Estimated by a model fitted to DFT

At the ML-estimated HSE06 level, a pair made of substitutional Lu on the Ga site and Co in an interstitial position in CuAu-I ordered InGaAs$_2$ (alloy in an ordered configuration) shows a binding energy (positive if they attract) (Fermi level at the valence band's top) of 0.12 eV.
At the ML-estimated HSE06 level, a pair made of substitutional Br on the O site and substitutional C on the O site in α-quartz silica shows a binding energy (positive if they attract) (Br_O(+1) + C_O(-2) → Br_O–C_O(-1)) of 3.86 eV.
According to surrogate HSE06, a pair made of substitutional Ga on the Ge site and Ni in an interstitial position in zinc blende SiGe (alloy in an ordered configuration) has a binding energy (positive if they attract) (Ga_Ge(-1) + Ni_i(+1) → Ga_Ge–Ni_i(0)) of 0.54 eV.
According to estimated HSE06, a pair made of substitutional Se on the As site and substitutional Ti on the Ga site in gallium arsenide (GaAs) has a binding energy (positive if they attract) (Se_As(+1) + Ti_Ga(0) + e⁻ → Se_As–Ti_Ga(0)) of 0.18 eV.